Estimates, from a fitted model

For each compound: ML-estimated highest Raman-active frequency [cm⁻¹]; ML-estimated energy of formation [eV atom⁻¹]; ML-estimated volume per atom [Å³]
Ca₀.₇Tb₁.₃MgO₄, 691 -3.48 12.43
Mg3Si2O8, 994 -3.16 10.21
Ga₀.₉₆As₀.₀₄N, 711 -0.69 11.58
Li₂RbIn₀.₉₈Ce₀.₀₂F₆, 590 -3.04 13.72
CeOF, 425 -4.15 15.42
Sc₃GaS₆, 399 -1.86 20.6
RbCoC₂, 1724 0.13 21.1
Ca₃MgIrO₆, 679 -2.62 11.95